Output of a DFT surrogate for real and hypothetical materials:

Calculations on Br2 Cs1 F1 Hg1 (#11) (calculated at 300 K) with ML-r2SCAN meta-GGA yield a lattice thermal conductivity κ_l in the absence of isotopic disorder of 0.34 W/mK. With ML-r²SCAN+rVV10, we obtain for Bi1 Ca3 Sb1 (#59) (temperature: 300) a mean κ_lat at 300 K with no phonon–isotope scattering (r2SCAN phonon BTE) of 1.17 W/mK. With ML-r2SCAN meta-GGA, we obtain for Li2 Te1 (#225) (calculated at 300 K) a lattice thermal conductivity κ_l in the absence of isotopic disorder of 9.3 W/mK. Calculations on MgIn2GeP4 (I-42m) with ML-r²SCAN+rVV10 yield a mean κ_lat at 300 K with no phonon–isotope scattering (r2SCAN phonon BTE) of 23.8 W/mK. With ML-r²SCAN+rVV10, we obtain for AgRhS2 (R3m) (temperature: 300) a mean κ_lat at 300 K with no phonon–isotope scattering (r2SCAN phonon BTE) of 4.5 W/mK. With ML-r2SCAN meta-GGA, we obtain for Mg4 O24 Sc1 Ti4 Y7 (#14) (calculated at 300 K) a lattice thermal conductivity κ_l in the absence of isotopic disorder of 3.8 W/mK. With ML-r²SCAN+rVV10, we obtain for Os1 Sb1 Te1 (#14) a mean κ_lat at 300 K with no phonon–isotope scattering (r2SCAN phonon BTE) of 24.2 W/mK. Calculations on La3 Li1 O7 Re1 (#122) (calculated at 300 K) with ML-r2SCAN meta-GGA yield a lattice thermal conductivity κ_l in the absence of isotopic disorder of 2.90 W/mK. With ML-r²SCAN+U, we obtain for Cd1 Ni1 O6 Sr1 W1 (#216) (calculated at 300 K) a lattice thermal conductivity κ_l in the absence of isotopic disorder of 2.23 W/mK. With ML-r2SCAN meta-GGA, we obtain for Ba1 F2 Ge2 Mg3 O10 Sc2 (#5) (temperature: 300) a mean κ_lat at 300 K with no phonon–isotope scattering (r2SCAN phonon BTE) of 3.5 W/mK. With ML-r2SCAN meta-GGA, we obtain for Cs1 Pd2 Se3 (#198) a mean κ_lat at 300 K with no phonon–isotope scattering (r2SCAN phonon BTE) of 0.75 W/mK. With ML-r2SCAN meta-GGA, we obtain for Ag2 Cd5 Na3 O20 P5 (#63) a mean κ_lat at 300 K with no phonon–isotope scattering (r2SCAN phonon BTE) of 1.13 W/mK. With ML-r²SCAN+rVV10, we obtain for NiGeS (P213) (temperature: 300) a mean κ_lat at 300 K with no phonon–isotope scattering (r2SCAN phonon BTE) of 20.6 W/mK. With ML-r2SCAN meta-GGA, we obtain for Sr6Mn2In4Se3O12 (P21/m) (temperature: 300) a mean κ_lat at 300 K with no phonon–isotope scattering (r2SCAN phonon BTE) of 2.29 W/mK. Calculations on K2ThS3 (C2/m) with ML-r²SCAN+rVV10 yield a mean κ_lat at 300 K with no phonon–isotope scattering (r2SCAN phonon BTE) of 2.25 W/mK. Calculations on Al2 S4 Se1 (#87) (calculated at 300 K) with ML-r²SCAN+rVV10 yield a lattice thermal conductivity κ_l in the absence of isotopic disorder of 8.5 W/mK.